Machine-learning estimates, not calculations

Formula & Case & Theory & Remark & Result \\
\hline
Hf0.5Zr0.5O2 in hafnia's polar orthorhombic form, with Hf and Zr in alternate (001) planes & O at a Hf site next to a Sc atom occupying a Hf site & surrogate HSE06 & shallow levels aren't counted & transition level above valence band (-1/-2) 3.24 eV \\
diamond & Pd on C's site next to Sc on C's site & ML-HSE06 & shallow levels aren't counted & ε(+2/+1) referenced to the valence band edge 0.38 eV \\